crystal; symmetry; theory; estimated band gap E_g [eV]
monoclinic CuPd2La2F16; P21/c, monoclinic; ML-HSE06; 3.73